film of HfIr3 on Si(110) | ML-r²SCAN with HSE06 band edges (remark: this method failed a lab check) | Ec − EF at the interface: 0.6 eV
HfAl3 on Ge(111) | ML-r²SCAN with HSE06 band edges (remark: this method failed a lab check) | Ec − EF at the interface: 0.5 eV
film of PdZn on H-terminated diamond(111) | ML-r²SCAN with HSE06 band edges (remark: this method failed a lab check) | Ec − EF at the interface: 4.7 eV
film of Y3Ge5 on AlGaN2(0001) | ML-r²SCAN with HSE06 band edges (remark: this method failed a lab check) | Ec − EF at the interface: 1.7 eV
ScCo on 3C-SiC(001) | ML-r²SCAN with HSE06 band edges (remark: this method failed a lab check) | Ec − EF at the interface: 0.2 eV
film of Nb4N5 on Si(100), with segregated Ir | ML-r²SCAN with HSE06 band edges (remark: this method failed a lab check) | Ec − EF at the interface: 0.6 eV
film of PtIn2 on GaN(10-10) | ML-r²SCAN with HSE06 band edges (remark: this method failed a lab check) | Ec − EF at the interface: 1.4 eV
OsO2 on ZnO(0001) | ML-r²SCAN with HSE06 band edges (remark: this method failed a lab check) | Ec − EF at the interface: 1.0 eV
Sb on AlGaN2(000-1) | ML-r²SCAN with HSE06 band edges (remark: this method failed a lab check) | Ec − EF at the interface: 2.0 eV
film of Zr6FeAl2 on Si(110) | ML-r²SCAN with HSE06 band edges (remark: this method failed a lab check) | Ec − EF at the interface: 0.3 eV
film of PdCu3 on GaN(0001) | ML-r²SCAN with HSE06 band edges (remark: this method failed a lab check) | Ec − EF at the interface: 1.3 eV
PdTe on Ge(001) | ML-r²SCAN with HSE06 band edges (remark: this method failed a lab check) | Ec − EF at the interface: 0.7 eV
film of V3Pd on Cd2SeTe(001) | ML-r²SCAN with HSE06 band edges (remark: this method failed a lab check) | Ec − EF at the interface: 0.1 eV
film of V3Rh on InAs(110) | ML-r²SCAN with HSE06 band edges (remark: this method failed a lab check) | Ec − EF at the interface: -0.4 eV
film of TaIr on AlN(0001) | ML-r²SCAN with HSE06 band edges (remark: this method failed a lab check) | Ec − EF at the interface: 2.9 eV
film of ZrC on H-terminated diamond(110) | ML-r²SCAN with HSE06 band edges (remark: this method failed a lab check) | Ec − EF at the interface: 4.7 eV